| Crystal | Space group | Theory | Formation energy [eV per atom] |
|---|---|---|---|
| Sc2Ag3Si | R-3m | ML-r2SCAN | -0.3 |
| CoNiPd4Cr3 | Amm2 | ML-PBEsol | 0.1 |